* Ti3NiBi (100) (space group P21/m): ML-DFT (r2SCAN) specific surface energy 1.1 J m⁻²
* Ni3Ag3Sn2 (space group P-6m2): ML-r²SCAN, quasi-harmonic to first order mean linear thermal expansion coefficient at room temperature from r2SCAN 18 ppm/°C
* amorphous Y45Si38Au13Sr4 oxynitride with 16% N: ML-DFT (r2SCAN) (remark: a learned potential made the glass) form. energy -2.9 eV atom⁻¹
* CaNi4C (space group P6/mmm), (10-12) surface: ML-RPBE RPBE adsorption energy of N -0.7 eV
* amorphous Nb49Ni23Ti15La13 oxide: ML-r²SCAN+rVV10 (remark: a learned potential made the glass) tensile modulus 88 GPa
* ML GaTe on a VTe2 electrode: ML-r²SCAN+rVV10 energy per unit area to separate the interface into unrelaxed slabs 0.2 J m⁻²
* K3NaGa4O8 (space group P21/c), V_O center, in the growth that favours it most: ML-r²SCAN with HSE06 band edges (remark: further charges may be stable) formation energy ΔE_f with the Fermi level at the center of the bandgap 0.4 eV
* a-SiO2–B2O3–ZrO2 (78.9 mol% SiO2, 14.3 mol% B2O3, 6.9 mol% ZrO2): ML-r²SCAN+rVV10 (remark: a learned potential made the glass) tensile modulus 52 GPa
* InP(001) contacted by PtSi: ML-DFT (r2SCAN) γ_int 0.7 J m⁻²
* ZrO(SO4) (zirconyl sulfate) (space group Pnma): ML-hybrid DFT (HSE06) (remark: without LO-TO splitting) top zone-centre optical mode 1291 1/cm
* GeSe (germanium selenide) (space group R-3m), (01-18) face: ML-r²SCAN+rVV10 specific surface energy 0.4 J m⁻²
* bcc Nb(100)/γ-Sr2GeSe4(100) contact, coincidence cell 2: ML-r²SCAN+rVV10 with HSE06 band edges (remark: this method failed a lab check) n-SBH 0.6 eV
* La4ThPo5 (210) (space group I4/m): ML-RPBE RPBE adsorption energy of N -1.2 eV
* amorphous In60Si33Mg7 oxide: ML-r²SCAN+rVV10 (remark: a learned potential made the glass) energy of formation from the elements -2.3 eV atom⁻¹
* hexagonal BN(0001) with a cubic SrTiO3(100) overlayer: ML-r²SCAN+rVV10 with HSE06 band edges valence band discontinuity ΔE_v (positive if higher in SrTiO3) -0.1 eV
* K2Na5Tl3O5 (space group P3m1), at 300 K: ML-r²SCAN+U lattice thermal conductivity κ_l in the absence of isotopic disorder 1.3 W/mK
* LaNdY8Se4 (space group I4/mmm): ML-hybrid DFT (HSE06) (remark: 4f levels left out) predicted electronic band gap 0.0 eV
* a-Y2O3–Sc2O3–SiO2 (46.2 mol% Y2O3, 24.8 mol% Sc2O3, 29.1 mol% SiO2): ML-DFT (r2SCAN) (remark: a learned potential made the glass) form. energy -3.5 eV atom⁻¹
* Pnma PtSi(101) on R3c BiFeO3(11-20): ML-r²SCAN+rVV10 with HSE06 band edges (remark: this method failed a lab check) n-SBH 1.2 eV
* WFeNi (space group Imma): ML-DFT (r2SCAN) bulk modulus 239 GPa
* BiIrSe (space group Pbca), neutral V_Bi center, Bi-rich: ML-r²SCAN+rVV10 E_f 3.8 eV
* Sc2O3 (scandium oxide) (space group C2/m), (131) face: ML-BEEF-vdW, on RPBE's structures O adsorption energy (BEEF-vdW) 2.2 eV
* amorphous Ni55Ga23B22 oxide: ML-DFT (r2SCAN) (remark: a learned potential made the glass) DC dielectric constant 10
* La3Si on amorphous HfSiO4 with 7 O/nm² between them: ML-DFT (r2SCAN) (remark: a learned potential made the glass; this method failed a lab check) effective gate work function φ_m,eff 3.6 eV
* Ti2Se (001) (space group P4/nmm): ML-RPBE RPBE adsorption energy of N 1.0 eV
* a-H38Si62 (2.547 g/cm3): ML-r²SCAN+rVV10 (remark: a learned potential made the glass) energy of formation from the elements 0.3 eV atom⁻¹
* Na6LiSc14Sb7S14 (11-26) (space group R-3): ML-r²SCAN+rVV10 ionisation energy 4.1 eV
* amorphous La25Sb24Te51: ML-r²SCAN+rVV10 (remark: a learned potential made the glass) energy of formation from the elements -0.8 eV atom⁻¹
* Ga2AsP(001) contacted by LaSi: ML-DFT (r2SCAN) γ_int -0.7 J m⁻²
* SrBe8Cd7Si16As32 (space group I-4), neutral V_Sr center, Sr-rich: ML-r²SCAN+rVV10 E_f 4.5 eV
* Na10Mg3Ge2Cl20 (space group P1): ML-r²SCAN+rVV10 CBM effective mass 2.6 mₑ
* a-SiO2/a-HfO2 heterostructure with a ternary oxide interlayer of 75 cation% Po and 25 cation% Cs: ML-DFT (r2SCAN) (remark: a learned potential made the glass; this method failed a lab check; the HfO2 is largely crystalline) V_th shift -1.27 V